Output of a DFT surrogate for known or invented materials (not calculations).

At the ML-r2SCAN level, a neutral Cu vacancy in ScCuGe (P-62m) (Cu-rich) shows a formation energy of 1.14 eV.

At the ML-r2SCAN level, a neutral O vacancy in MgTi2O5 (Cmcm) (O-rich) shows a formation energy of 5.58 eV.

According to ML-r2SCAN+rVV10, a neutral missing S atom in monoclinic Au₂S₂Sb (#12) (S-rich chemical potentials) has a formation energy of 1.46 eV.

According to ML-r2SCAN+U, a neutral missing Ba atom in double perovskite Ba₂MoO₆Zn (Ba-rich chemical potentials) has a formation energy of 9.76 eV.

According to ML-r2SCAN, a neutral missing S atom in orthorhombic CdMg₂S₃ (#36) (S-rich chemical potentials) has a formation energy of 3.66 eV.

At the ML-r2SCAN level, a neutral S vacancy in Ca2SnS4 (I-42m) (S-rich) shows a formation energy of 1.79 eV.

According to ML-r2SCAN, a neutral missing Si atom in trigonal Ca₃Ga₃O₁₄SbSi₂ (#150) (Si-rich chemical potentials) has a formation energy of 12.67 eV.

According to ML-r2SCAN, a neutral O vacancy in Cs4Li2Cu3Ge3O12 (Cm) (O-rich) has a formation energy of 2.65 eV.